{"compound": "Zn0.6875Cd0.3125Se/Ge on Ge(001)", "method": "ML-HSE06 with spin–orbit coupling", "remark": "this method failed a lab check", "hole barrier from the first layer into the second [eV]": -1.3}
{"compound": "ZnSe0.875Te0.125–Al0.875Ga0.125As0.6875Sb0.3125 heterointerface, coherently strained to (001)-oriented GaAs", "method": "ML-HSE06 with spin–orbit coupling", "remark": "this method failed a lab check", "hole barrier from the first layer into the second [eV]": -0.9}
{"compound": "In0.375Al0.1875Ga0.4375As/Al0.6875Ga0.3125As0.3125Sb0.6875 on InP(001)", "method": "ML-HSE06 with spin–orbit coupling", "remark": "this method failed a lab check", "hole barrier from the first layer into the second [eV]": -0.4}
{"compound": "GaAs–Ga0.625Al0.375As heterointerface, coherently strained to (001)-oriented GaAs", "method": "ML-HSE06 with spin–orbit coupling", "remark": "this method failed a lab check", "hole barrier from the first layer into the second [eV]": 0.2}
{"compound": "GaAs0.375Sb0.625/Zn0.5Mg0.5Se0.5Te0.5 on InP(001)", "method": "ML-HSE06 with spin–orbit coupling", "remark": "this method failed a lab check", "hole barrier from the first layer into the second [eV]": 1.2}
{"compound": "GaAs0.75Sb0.25–Hg0.3125Mg0.6875S heterointerface, coherently strained to (001)-oriented AlAs0.36P0.64", "method": "ML-HSE06 with spin–orbit coupling", "remark": "this method failed a lab check", "hole barrier from the first layer into the second [eV]": 2.0}
{"compound": "AlSb–Al0.4375Ga0.5625As0.125Sb0.875 heterointerface, coherently strained to (110)-oriented In0.423Ga0.577As", "method": "ML-HSE06 with spin–orbit coupling", "remark": "this method failed a lab check", "hole barrier from the first layer into the second [eV]": -0.1}
{"compound": "In0.125Al0.875N/Al0.625Ga0.375N on ZnO(0001)", "method": "ML-HSE06 with spin–orbit coupling", "remark": "this method failed a lab check", "hole barrier from the first layer into the second [eV]": -0.1}
{"compound": "Si0.6875Ge0.1875Sn0.125–Si0.8125Ge0.09375Sn0.09375 heterointerface, coherently strained to (001)-oriented Si0.875Ge0.125", "method": "ML-HSE06 with spin–orbit coupling", "remark": "this method failed a lab check", "hole barrier from the first layer into the second [eV]": 0.2}
{"compound": "Al0.5Ga0.5As–Al0.25Ga0.75As heterointerface, coherently strained to (001)-oriented Si0.75Ge0.25", "method": "ML-HSE06 with spin–orbit coupling", "remark": "this method failed a lab check", "hole barrier from the first layer into the second [eV]": -0.1}
{"compound": "In0.4375Ga0.5625As0.125P0.875–GaAs0.8125P0.1875 heterointerface, coherently strained to (110)-oriented GaAs", "method": "ML-HSE06 with spin–orbit coupling", "remark": "this method failed a lab check", "hole barrier from the first layer into the second [eV]": -0.3}
{"compound": "Ge0.875Sn0.125–Zn0.8125Cd0.1875Se heterointerface, coherently strained to (001)-oriented Zn0.0625Cd0.9375S", "method": "ML-HSE06 with spin–orbit coupling", "remark": "this method failed a lab check", "hole barrier from the first layer into the second [eV]": 1.5}